Surrogate-model predictions

Ce(001)/corundum-type Ga₂O₃(0001) interface; ML-r2SCAN+rVV10 (remark: this method failed a lab check: a work of adhesion's change between two substrates); interfacial work of separation: 2.61 J m-2
ZrCl₂(0001) [R3m]/SiC(110) [F-43m]; ML-r2SCAN+rVV10; interfacial work of separation: 0.33 J m-2
Pnma PdGe(101) on Fm-3m TiN(100); ML-r2SCAN+rVV10; interfacial work of separation: 1.34 J m-2
Pt₂Si(101) [I4/mmm]/ZnRh₂O₄(110) [Fd-3m]; ML-r2SCAN+rVV10 (remark: this method failed a lab check: work of separation); interfacial work of separation: 2.14 J m-2
Co₂FeAl(100) [Fm-3m]/Pt(111) [Fm-3m]; ML-r2SCAN+rVV10; interfacial work of separation: 4.86 J m-2
Mo(110) [Im-3m]/ZrSiO₄(100) [I4₁/amd]; ML-r2SCAN+rVV10 (remark: this method failed a lab check: work of separation); interfacial work of separation: 1.37 J m-2
ZrN(100) [Fm-3m]/Th₃N₄(0001) [R-3m]; ML-r2SCAN+rVV10 (remark: this method failed a lab check: work of separation); interfacial work of separation: 1.93 J m-2
PrMg(111) [Pm-3m]/MgCu₂(111) [Fd-3m]; ML-r2SCAN+rVV10; interfacial work of separation: 2.32 J m-2
CrB₄(101) [Pnnm]/CoAsS(010) [Pca2₁]; ML-r2SCAN+rVV10 (remark: this method failed a lab check: work of separation); interfacial work of separation: 2.01 J m-2
LiPd(10-10) [P-6m2]/TeO₂(100) [P4₁2₁2]; ML-r2SCAN+rVV10 (remark: this method failed a lab check: work of separation); interfacial work of separation: 1.96 J m-2
Li(110) [Im-3m]/MnO(100) [Fm-3m]; ML-r2SCAN+rVV10 (remark: this method failed a lab check: work of separation); interfacial work of separation: 1.37 J m-2
Ir(001)/Si-terminated CoSi(111) interface; ML-r2SCAN+rVV10 (remark: this method has passed no lab check, and failed one on pairs that react); interfacial work of separation: 5.02 J m-2
W(110)/V-terminated V₃Si(111) interface; ML-r2SCAN+rVV10 (remark: this method has passed no lab check, and failed one on pairs that react); interfacial work of separation: 5.07 J m-2
Te₂O₅(001) [P2₁]/SnS₂(0001) [P-3m1]; ML-r2SCAN+rVV10; interfacial work of separation: 0.18 J m-2
Pt(111) [Fm-3m]/SrMg(111) [Pm-3m]; ML-r2SCAN+rVV10; interfacial work of separation: 3.66 J m-2
HfC(100) [Fm-3m]/Cu(111) [Fm-3m]; ML-r2SCAN+rVV10; interfacial work of separation: 2.36 J m-2